Machine-learning estimates, not calculations

estimated r2SCAN+rVV10 predicts that AuCu3-type TmIn3 (100)/chalcopyrite ZnSnSb2 (100) (remark: this method failed a lab check: work of separation) has a work of separation of 1.29 J/m².
estimated r2SCAN+rVV10 gives Cmcm ZrGe2(010) on Fd-3m LaPt2(110) a work of separation of 2.82 J/m².
estimated r2SCAN+rVV10 predicts that cubic YSb (100)/orthorhombic PtO2 (110) (remark: this method failed a lab check: work of separation) has a work of separation of 2.53 J/m².
estimated r2SCAN+rVV10 gives cubic LaRh2 (110)/cubic TiN (100) a work of separation of 2.35 J/m².